Estimated by a model fitted to DFT

{"compound": "Pm-3n Cr3Si(110) on Pnma GeS(100)", "method": "ML-r2SCAN+rVV10", "remark": "this method failed a lab check: work of separation", "work of separation [J/m²]": 3.44}